Note: every value here is a machine-learned estimate of the named method's result; none was calculated or measured. Some random noise has been added.

The short answer is that the ML-estimated DFT-r2SCAN relaxed work of separation (impurity left on the energetically preferred surface) for Mo(110) on ZrO2(101) (tetragonal zirconia type) with S at a coverage of 0.80 ML between them (remark: not checked against measurements) is 0.02 J/m^2.
If ML-estimated r2SCAN+rVV10 is used for the interface between NiAl(110) and B-ended aluminium diboride-type ZrB2(0001) containing C at 1/4 monolayer coverage (remark: this method has passed no lab check, and failed one on pairs that react), the resulting relaxed work of separation (impurity left on the energetically preferred surface) is about 3.2 J/m^2.
For a system consisting of the Cu(111)/HfO2(-111) (baddeleyite type) stack with 4.6e14 Cl atoms per square centimetre between the layers (remark: not checked against measurements), the ML-estimated DFT-r2SCAN work of separation is 0.1 J/m^2.
Based on ML-estimated r2SCAN+rVV10, the relaxed film-substrate work of separation for Rh(111) on Al2O3(0001) (corundum type) with an amount of B equivalent to 0.62 ML where the two meet (remark: this method failed a lab check: a work of adhesion's change between two substrates) is estimated at 1.8 J/m^2.
